Machine-learning estimates, not calculations

estimated r2SCAN gives migration of the S_Mo–V_Mo pair in Mo a migration barrier of 1.46 eV.
ML-estimated r2SCAN predicts that Fe migration by the interstitial mechanism in Ga2O3 (C2/m) (β-phase, charge 0) has a migration barrier of 0.16 eV.
ML-estimated r2SCAN gives migration of the Cu_N–V_N pair in WC-type TaN a migration barrier of 4.44 eV.
surrogate HSE06 gives Br migration by the interstitial mechanism in ZnS (F-43m) (zinc-blende, charge +1) a migration barrier of 0.66 eV.